ML-r2SCAN+rVV10 with HSE06 band edges gives the KCl(110) (rock salt structure)/CuAu(101) interface an n-SBH of 2.98 eV.

ML-r2SCAN+rVV10 with HSE06 band edges predicts that the Al2O3(01−12) (corundum structure)/Rh(111) interface has an n-SBH of 4.49 eV.

ML-r2SCAN+rVV10 with HSE06 band edges gives the BeAl2O4(100) (olivine structure)/Ni(111) interface an n-SBH of 5.25 eV.

ML-r2SCAN+rVV10 with HSE06 band edges predicts that Pb(111) on AlF3(10−10) (rhombohedral trifluoride structure) has an n-SBH of 1.60 eV.

ML-r2SCAN+rVV10 with HSE06 band edges predicts that Pb(111) on La2O3(0001) (A-type sesquioxide structure) has an n-SBH of 2.21 eV.

ML-r2SCAN+rVV10 with HSE06 band edges gives the Sr-ended SrZrO3(010) (orthorhombic perovskite structure)/Co(0001) interface an n-SBH of 1.76 eV.

ML-r2SCAN+rVV10 with HSE06 band edges gives Na(110) on K-ended KMgF3(001) (cubic perovskite structure) an n-SBH of 2.71 eV.

ML-r2SCAN+rVV10 with HSE06 band edges gives the KCl(110) (rock salt structure)/Os(0001) interface an n-SBH of 2.87 eV.

ML-r2SCAN+rVV10 with HSE06 band edges gives the Ga2O3(010) (β-gallia structure)/W(110) interface an n-SBH of 0.57 eV.

ML-r2SCAN+rVV10 with HSE06 band edges gives the MgO(110) (rock salt structure)/CoAl(110) interface an n-SBH of 2.89 eV.

ML-r2SCAN+rVV10 with HSE06 band edges predicts that the SiO2(101) (α-cristobalite structure)/CuZn(110) interface has an n-SBH of 3.99 eV.

ML-r2SCAN+rVV10 with HSE06 band edges predicts that the YF3(001) (β-YF3 structure)/Bi(0001) interface has an n-SBH of 4.44 eV.

ML-r2SCAN+rVV10 with HSE06 band edges gives the Sb2O3(100) (valentinite structure)/CuPd(110) interface an n-SBH of 1.40 eV.

ML-r2SCAN+rVV10 with HSE06 band edges gives the AlN(11−20) (wurtzite structure)/CoAl(110) interface an n-SBH of 2.97 eV.

ML-r2SCAN+rVV10 with HSE06 band edges gives the ZrO2(001) (baddeleyite structure)/CuZn(110) interface an n-SBH of 1.20 eV.

ML-r2SCAN+rVV10 with HSE06 band edges gives the Si3N4(10−10) (α-silicon nitride structure)/Cu(001) interface an n-SBH of 4.03 eV.

ML-r2SCAN+rVV10 with HSE06 band edges gives the La2SiO5(100) (X1 oxyorthosilicate structure)/Ta(110) interface an n-SBH of 1.82 eV.

ML-r2SCAN+rVV10 with HSE06 band edges predicts that the BeO(11−20) (wurtzite structure)/NiAl(110) interface has an n-SBH of 4.97 eV.

ML-r2SCAN+rVV10 with HSE06 band edges predicts that Cu(001) on Y2Si2O7(110) (thortveitite structure) has an n-SBH of 2.38 eV.

ML-r2SCAN+rVV10 with HSE06 band edges predicts that Au(001) on MgAl2O4(001) (spinel structure) has an n-SBH of 3.78 eV.

ML-r2SCAN+rVV10 with HSE06 band edges gives the ScPO4(100) (zircon structure)/Re(0001) interface an n-SBH of 2.19 eV.

ML-r2SCAN+rVV10 with HSE06 band edges gives the AlN(10−10) (wurtzite structure)/Al3Sc(111) interface an n-SBH of 2.55 eV.

ML-r2SCAN+rVV10 with HSE06 band edges predicts that the KCl(001) (rock salt structure)/Sb(0001) interface has an n-SBH of 3.60 eV.

ML-r2SCAN+rVV10 with HSE06 band edges predicts that the CeO2(111) (fluorite structure)/Rh(001) interface has an n-SBH of 0.91 eV.